Machine-learning estimates, not calculations

Q: What does ML-predicted r2SCAN+rVV10 give for In(101) on SiO2(111) (α-cristobalite structure) (remark: this method failed a lab check: a work of adhesion's change between two substrates)?
A: The W_sep is 0.53 J/m^2.

Task: estimate the ML-predicted r2SCAN+rVV10 result for scheelite-type CaZnF4 (001) on top of cubic Cu3TaS4 (110).
Answer: W_sep 0.52 J/m^2

Task: estimate the ML-predicted r2SCAN+rVV10 result for Fm-3m Ir(100) on I-4 ZnGa2Se4(100) (remark: this method failed a lab check: work of separation).
Answer: W_sep 2.58 J/m^2

Q: What does ML-predicted r2SCAN+rVV10 give for orthorhombic Ca3GeO (011) on top of orthorhombic SrGa2Te4 (110)?
A: The W_sep is 1.71 J/m^2.

Q: What does ML-predicted r2SCAN+rVV10 give for α-Pa (110) on top of hexagonal CuScO2 (11-20) (remark: this method failed a lab check: work of separation)?
A: The W_sep is 2.91 J/m^2.

Q: What does ML-predicted r2SCAN+rVV10 give for tetragonal TiAl (110) on top of cubic InP (110) (remark: this method failed a lab check: work of separation)?
A: The W_sep is 1.92 J/m^2.

Q: What does ML-predicted r2SCAN+rVV10 give for orthorhombic Pd3S (001) on top of cubic YB12 (110)?
A: The W_sep is 3.05 J/m^2.

Q: What does ML-predicted r2SCAN+rVV10 give for cubic RbF (100) on top of chalcopyrite CuInTe2 (001)?
A: The W_sep is 0.2 J/m^2.

Q: What does ML-predicted r2SCAN+rVV10 give for hexagonal Ru (0001) on top of hexagonal YGa2 (11-20)?
A: The W_sep is 3.62 J/m^2.

Q: What does ML-predicted r2SCAN+rVV10 give for tetragonal Sn (100) on top of β-PbF2 (110) (remark: this method failed a lab check: work of separation)?
A: The W_sep is 0.33 J/m^2.

Q: What does ML-predicted r2SCAN+rVV10 give for fcc Pt (110) on top of cubic GaP (100) (remark: this method failed a lab check: work of separation)?
A: The W_sep is 4.16 J/m^2.

Q: What does ML-predicted r2SCAN+rVV10 give for L12 ScRh3 (110) on top of tetragonal TiH2 (112)?
A: The W_sep is 3.59 J/m^2.

Q: What does ML-predicted r2SCAN+rVV10 give for hexagonal LaGa2 (0001) on top of cubic ZnS (111)A (remark: this method failed a lab check: work of separation)?
A: The W_sep is 1.71 J/m^2.

Task: estimate the ML-predicted r2SCAN+rVV10 result for monoclinic TaSb2 (10-1) on top of fcc Pt (111).
Answer: W_sep 2.49 J/m^2

Q: What does ML-predicted r2SCAN+rVV10 give for Pm-3m HoHg(110) on Pm-3m HoMg(100)?
A: The W_sep is 2.06 J/m^2.

Q: What does ML-predicted r2SCAN+rVV10 give for orthorhombic SrSn (010) on top of C15 YNi2 (111)?
A: The W_sep is 1.57 J/m^2.

Task: estimate the ML-predicted r2SCAN+rVV10 result for orthorhombic ScAlN2 (010) [wurtzite (10-10)] on top of cubic LiCl (100).
Answer: W_sep 0.91 J/m^2

Q: What does ML-predicted r2SCAN+rVV10 give for cubic TiIr3 (110) on top of cubic Si (110) (remark: this method failed a lab check: work of separation)?
A: The W_sep is 5.04 J/m^2.

Q: What does ML-predicted r2SCAN+rVV10 give for B2 VTc (110) on top of cubic TiRu (111)?
A: The W_sep is 4.66 J/m^2.

Task: estimate the ML-predicted r2SCAN+rVV10 result for cubic LaH2 (111) on top of cubic ZnSe (111)A (remark: this method failed a lab check: work of separation).
Answer: W_sep 1.33 J/m^2

Task: estimate the ML-predicted r2SCAN+rVV10 result for rhombohedral Sb (01-15) on top of hexagonal CdS (11-20) (remark: this method failed a lab check: work of separation).
Answer: W_sep 0.45 J/m^2

Task: estimate the ML-predicted r2SCAN+rVV10 result for paraelectric BaAl2O4 (10-10) on top of rhombohedral CdCl2 (0001).
Answer: W_sep 0.28 J/m^2

Task: estimate the ML-predicted r2SCAN+rVV10 result for tetragonal MoSi2 (101) on top of triclinic Te3SeO8 (001) (remark: this method failed a lab check: work of separation).
Answer: W_sep 0.61 J/m^2

Q: What does ML-predicted r2SCAN+rVV10 give for Mg(0001) on TaN-ended TaN(11−21) (ε-TaN structure) (remark: this method has passed no lab check, and failed one on pairs that react)?
A: The W_sep is 2.35 J/m^2.